Estimated by a model fitted to DFT

According to surrogate DFT-HSE06, Re on Hf's site next to Y on Hf's site in monoclinic HfO2 [P21/c] has a binding energy of the complex for Re_Hf⁻² + Y_Hf⁻¹ -> (Re_Hf-Y_Hf)⁻³ (> 0 is attractive) of -0.38 eV.